All values below are estimates from a machine-learned model of what the named method would give, not calculations or measurements. Some random noise has been added.

According to ML-predicted HSE, the binding energy (positive if they attract) (between neutral defects) for the complex formed by silicon-site tin and silicon-site rhenium in zinc blende Si0.5Ge0.5 (modeled as an ordered alloy) equals 0.4 eV.
Density functional theory with ML-predicted HSE puts the association energy (neutral pair from neutral constituents, positive = bound) for a tellurium–nitrogen defect pair (Te$_{O}$–N$_{i}$) in corundum (aluminum oxide) at 0.7 eV.
Property: interstitial detachment energy (cost of moving the added interstitial far from the cluster, all species neutral); system: the defect in α-germanium made by adding one Cr atom in an interstitial position to a dopant-vacancy complex of composition P2V; ML-predicted HSE value: about 3.6 eV.
This section concerns Al (111) on CrB-type VB (101) with 3.0e14 atoms/cm² of B between them (remark: not checked against measurements), whose separation energy per unit area (after relaxation, impurity kept on the side that minimizes the energy) in ML-predicted r²SCAN is about 3.29 J m⁻².
The trap binding energy (last interstitial only, all species neutral, positive if trapped) that ML-predicted HSE assigns to an extra W atom between lattice sites bound to the vacancy-centred B4V cluster in diamond cubic silicon (Fd$\bar{3}$m) is about 4.07 eV.
Note that the ML-predicted HSE binding energy (positive if they attract) (between neutral defects) for the tungsten vacancy neighboring a chromium atom occupying a tungsten lattice site in tungstenite (WS2) (P63/mmc) is -0.2 eV.
System: the defect in diamond-cubic Ge (Fd-3m) made by adding the Ta interstitial to the Al4V complex (remark: all defects neutral); functional: ML-predicted HSE; interstitial-to-cluster binding energy: 2.6 eV.
Estimated binding energy (isolated defects minus complex) for neutral defects for a pair made of a lithium interstitial defect and copper incorporated on the tin sublattice (Liᵢ–Cu_Sn) in rutile SnO₂ (P4₂/mnm) (ML-predicted HSE): 2.79 eV.
In this work, the segregation energy per dopant atom for the HfNi2Si2/Si (001) heterointerface hosting S on a host lattice site (remark: an idealized interface) at the ML-predicted r²SCAN level is -1.3 eV.
Evaluating the relaxed separation energy per unit area for the V (110)/V-terminated 211 MAX-type V2AlC (0001) interface with a sheet density of 1.3e15 Cl atoms per cm² (remark: this method has passed no lab check, and failed one on pairs that react) with ML-predicted r²SCAN+rVV10 gives 2.5 J m⁻².
The ML-predicted HSE prediction for the defect-pair binding energy (all species neutral, positive for attraction) of ML MoSe2 with the B adatom sitting right next to a single F adatom is 3.3 eV.
For germanium containing the Ni_i defect attached to the Sn3V cluster (remark: all defects neutral), the ML-predicted HSE interstitial trapping energy is 2.03 eV.
For an extra Zr atom between lattice sites at the buried interface of PtGe-covered Si (111) (remark: an idealized interface), the best-site segregation energy (interface minus semiconductor interior) expected from ML-predicted r²SCAN is about -2.3 eV.
System: Fe at an interstitial site paired with a Se-for-O substitution (Fe_{i}–Se_{O}) in wurtzite beryllia (P6_3mc); functional: ML-predicted HSE; association energy (neutral pair from neutral constituents, energy released on pairing): 0.4 eV.
The ML-predicted HSE data give the incremental binding energy (separate cluster and interstitial minus the combined complex, all neutral) for one Mn atom in an interstitial position added to a vacant site bordered by one C in substitutional positions in diamond cubic elemental silicon as 4.1 eV.
Applied to the defect in diamond cubic silicon (Fd-3m) made by adding one C atom in an interstitial position to the PV complex, ML-predicted HSE gives the interstitial detachment energy (cost of moving the added interstitial far from the cluster, all species neutral) as 4.8 eV.
